Estimates for ideal, clean interfaces

| Compound | Theory | Remark | Result |
|---|---|---|---|
| cubic LaTe(100) on a half-Heusler YPtSb(110) substrate | surrogate r²SCAN+rVV10 | this method failed a lab check: work of separation | ideal work of separation (W_sep) 1.51 J m⁻² |
| trigonal Si₃N₄(10-10) on a cubic AlAs(110) substrate | surrogate r²SCAN+rVV10 | - | ideal work of separation (W_sep) 2.04 J m⁻² |
| rhombohedral NaRhO₂(10-14) on a tetragonal CuGaS₂(103) substrate | surrogate r²SCAN+rVV10 | - | ideal work of separation (W_sep) 0.78 J m⁻² |
| cubic LaNi₂(110) on a cubic FeCo(110) substrate | surrogate r²SCAN+rVV10 | - | ideal work of separation (W_sep) 3.41 J m⁻² |
| rhombohedral KErS₂(10-14) on a fluorite ThO₂(110) substrate | surrogate r²SCAN+rVV10 | - | ideal work of separation (W_sep) 1.08 J m⁻² |
| bcc V(111) on a tetragonal ZrO₂(101) substrate | surrogate r²SCAN+rVV10 | this method failed a lab check: work of separation | ideal work of separation (W_sep) 2.38 J m⁻² |
| cubic Mo₃Si(111) on a rhombohedral RbTmO₂(0001) substrate | surrogate r²SCAN+rVV10 | this method failed a lab check: work of separation | ideal work of separation (W_sep) 0.5 J m⁻² |
| orthorhombic SrNbO₃(010) on a monoclinic Ni₃Sn₄(100) substrate | surrogate r²SCAN+rVV10 | - | ideal work of separation (W_sep) 2.1 J m⁻² |
| CuAu(101) in contact with Sr₂TiO₄(001) | surrogate r²SCAN+rVV10 | this method failed a lab check: a work of adhesion's change between two substrates | separation work 0.89 J m⁻² |
| cubic MgS(100) on an orthorhombic Sr₂Sn(100) substrate | surrogate r²SCAN+rVV10 | - | ideal work of separation (W_sep) 0.57 J m⁻² |
| tetragonal Ba₂ZnN₂(101) on a tetragonal SrWO₄(101) substrate | surrogate r²SCAN+rVV10 | - | ideal work of separation (W_sep) 0.82 J m⁻² |
| hexagonal Pd₂Si(10-10) on a L21 Co₂MnSn(111) substrate | surrogate r²SCAN+rVV10 | - | ideal work of separation (W_sep) 3.99 J m⁻² |
| B2 PrMg(100) on a cubic Si(100) substrate | surrogate r²SCAN+rVV10 | this method failed a lab check: work of separation | ideal work of separation (W_sep) 3.64 J m⁻² |
| body-centered tetragonal In(110) on a fcc Au(110) substrate | surrogate r²SCAN+rVV10 | - | ideal work of separation (W_sep) 2.13 J m⁻² |
| orthorhombic K₂Se₃(110) on an orthorhombic AlGaN₂(010) [wurtzite (10-10)] substrate | surrogate r²SCAN+rVV10 | - | ideal work of separation (W_sep) 0.63 J m⁻² |
| perovskite Ti₃AlN(100) on a fluorite-type HgF₂(100) substrate | surrogate r²SCAN+rVV10 | this method failed a lab check: work of separation | ideal work of separation (W_sep) 3.94 J m⁻² |
| P4mm PbTiO3(210) on Pnnm InS(010) | surrogate r²SCAN+rVV10 | - | ideal work of separation (W_sep) 1.12 J m⁻² |
| orthorhombic LiC(011) on a cubic NaBr(100) substrate | surrogate r²SCAN+rVV10 | - | ideal work of separation (W_sep) 0.28 J m⁻² |
| Fm-3m Cu(100) on P63/mmc Tl(10-11) | surrogate r²SCAN+rVV10 | - | ideal work of separation (W_sep) 1.81 J m⁻² |
| fcc Pd(111) on a TiSi2-type RuAl₂(001) substrate | surrogate r²SCAN+rVV10 | this method failed a lab check: work of separation | ideal work of separation (W_sep) 4.52 J m⁻² |
| bcc Cr(111) on a L12 VRh₃(110) substrate | surrogate r²SCAN+rVV10 | - | ideal work of separation (W_sep) 5.11 J m⁻² |
| β-CdUO₄(010) on a hexagonal CdS(11-20) substrate | surrogate r²SCAN+rVV10 | - | ideal work of separation (W_sep) 0.48 J m⁻² |
| orthorhombic Rb₂S₃(110) on an ε-GaSe(0001) substrate | surrogate r²SCAN+rVV10 | - | ideal work of separation (W_sep) 0.23 J m⁻² |
| bcc Nb(100) on an orthorhombic Rb₂ZnCl₄(001) substrate | surrogate r²SCAN+rVV10 | this method failed a lab check: work of separation | ideal work of separation (W_sep) 0.59 J m⁻² |